Task: estimate the ML-DFT-r2SCAN result for Rb4CuSi2O7 (space group P-1) (at 300 K).
Answer: κ$_{L}$ (isotopically pure) 1.2 W m-1 K-1

Task: estimate the ML-DFT-r2SCAN result for K$_{7}$O$_{2}$ICl$_{2}$ (space group P6$_{3}$mc) (evaluated at temperature T = 300 K).
Answer: κ$_{L}$ (isotopically pure) 0.6 W m-1 K-1

Task: estimate the ML-DFT-r2SCAN result for lanthanum niobate (LaNbO$_{4}$) (space group P2/c) (evaluated at temperature T = 300 K).
Answer: κ$_{L}$ (isotopically pure) 6 W m-1 K-1

Q: What does ML-DFT-r2SCAN give for Nb$_{2}$Al$_{2}$ZnTeO$_{10}$ (space group C2/c) (evaluated at temperature T = 300 K)?
A: The κ$_{L}$ (isotopically pure) is 4 W m-1 K-1.

Task: estimate the ML-DFT-r2SCAN result for Sr$_{3}$SnO$_{4}$ (space group Pbcm) (temperature: 300).
Answer: mean κ$_{lat}$ at 300 K with no phonon–isotope scattering (r2SCAN phonon BTE) 4 W m-1 K-1

Task: estimate the ML-DFT-r2SCAN result for Zr2O(VO4)2 (space group C2/m) (at 300 K).
Answer: κ$_{L}$ (isotopically pure) 3.0 W m-1 K-1

Task: estimate the ML-DFT-r2SCAN result for Be$_{3}$Ge$_{2}$SiAs$_{6}$ (space group Pna2$_{1}$).
Answer: mean κ$_{lat}$ at 300 K with no phonon–isotope scattering (r2SCAN phonon BTE) 48 W m-1 K-1

Task: estimate the ML-DFT-r2SCAN result for LiSr$_{2}$(CN$_{2}$)I$_{3}$ (space group Fd$\bar{3}$m) (evaluated at temperature T = 300 K).
Answer: κ$_{L}$ (isotopically pure) 0.7 W m-1 K-1

Q: What does ML-DFT-r2SCAN give for Ba3CaCd3NiF16 (space group P-4m2) (at 300 K)?
A: The κ$_{L}$ (isotopically pure) is 1.5 W m-1 K-1.

Q: What does ML-DFT-r2SCAN give for RbCd(SCN)$_{3}$ (space group P2$_{1}$/c) (evaluated at temperature T = 300 K)?
A: The κ$_{L}$ (isotopically pure) is 0.5 W m-1 K-1.

Q: What does ML-r2SCAN+U give for Cs$_{4}$K$_{8}$Fe$_{6}$O$_{15}$ (space group C2/c) (evaluated at temperature T = 300 K)?
A: The κ$_{L}$ (isotopically pure) is 0.8 W m-1 K-1.

Q: What does ML-r2SCAN+rVV10 give for strontium nitride iodide (Sr$_{2}$NI) (space group R$\bar{3}$m) (evaluated at temperature T = 300 K)?
A: The κ$_{L}$ (isotopically pure) is 4 W m-1 K-1.

Task: estimate the ML-DFT-r2SCAN result for LaSb$_{3}$Pb$_{3}$Se$_{3}$S$_{9}$ (space group Cc).
Answer: mean κ$_{lat}$ at 300 K with no phonon–isotope scattering (r2SCAN phonon BTE) 0.4 W m-1 K-1

Q: What does ML-DFT-r2SCAN give for ErSbO$_{4}$ (space group P$\bar{1}$) (evaluated at temperature T = 300 K)?
A: The κ$_{L}$ (isotopically pure) is 5 W m-1 K-1.

Task: estimate the ML-DFT-r2SCAN result for Li$_{2}$Ca$_{4}$SbAsO$_{2}$ (space group P2/c) (evaluated at temperature T = 300 K).
Answer: κ$_{L}$ (isotopically pure) 3.1 W m-1 K-1

Task: estimate the ML-DFT-r2SCAN result for LaEr$_{3}$S$_{6}$ (space group P2$_{1}$/m) (evaluated at temperature T = 300 K).
Answer: κ$_{L}$ (isotopically pure) 3 W m-1 K-1

Q: What does ML-DFT-r2SCAN give for Hf2SiO6 (space group P312)?
A: The mean κ$_{lat}$ at 300 K with no phonon–isotope scattering (r2SCAN phonon BTE) is 8 W m-1 K-1.

Q: What does ML-r2SCAN+rVV10 give for Sc$_{4}$V$_{2}$O$_{11}$ (space group P$\bar{1}$) (evaluated at temperature T = 300 K)?
A: The κ$_{L}$ (isotopically pure) is 2.6 W m-1 K-1.

Q: What does ML-DFT-r2SCAN give for Cd$_{2}$AuAlS$_{4}$ (space group C2/m) (temperature: 300)?
A: The mean κ$_{lat}$ at 300 K with no phonon–isotope scattering (r2SCAN phonon BTE) is 2.3 W m-1 K-1.

Q: What does ML-DFT-r2SCAN give for CeTaS$_{4}$Br (space group C2/m) (evaluated at temperature T = 300 K)?
A: The κ$_{L}$ (isotopically pure) is 2.4 W m-1 K-1.

Task: estimate the ML-DFT-r2SCAN result for Ba$_{2}$LuCu$_{2}$SnO$_{8}$ (space group Pna2$_{1}$) (evaluated at temperature T = 300 K).
Answer: κ$_{L}$ (isotopically pure) 2.4 W m-1 K-1

Q: What does ML-r2SCAN+rVV10 give for SrTh$_{2}$CdO$_{6}$ (space group P$\bar{1}$)?
A: The mean κ$_{lat}$ at 300 K with no phonon–isotope scattering (r2SCAN phonon BTE) is 4 W m-1 K-1.

Q: What does ML-DFT-r2SCAN give for CsRb2VSe3S (space group Pnma) (temperature: 300)?
A: The mean κ$_{lat}$ at 300 K with no phonon–isotope scattering (r2SCAN phonon BTE) is 0.29 W m-1 K-1.

Task: estimate the ML-r2SCAN+rVV10 result for MgZn2Be2Te5 (space group R3m).
Answer: mean κ$_{lat}$ at 300 K with no phonon–isotope scattering (r2SCAN phonon BTE) 15 W m-1 K-1